Within ML-r2SCAN+rVV10 with HSE06 band edges, ScAlN₂(010) [wurtzite (10-10)] contacted by ZrTe₃(001) (remark: this method failed a lab check) is found to have an electron injection barrier of 3.4 eV.
Within ML-r2SCAN+rVV10 with HSE06 band edges, Sr₃Ti₂O₇(001) contacted by PrHg(110) (remark: this method failed a lab check; 4f levels left out) is found to have an electron injection barrier of 0.0 eV.
Sr₃V₂O₈(011̄2) contacted by Sm(0001) was studied in ML-r2SCAN+rVV10 with HSE06 band edges (remark: this method failed a lab check; 4f levels left out), where its electron injection barrier equals 0.5 eV.
Pm-3m CuAu3(110) on Fm-3m CeO2(110) was studied in ML-r2SCAN+rVV10 with HSE06 band edges (remark: this method failed a lab check), where its electron injection barrier equals 0.8 eV.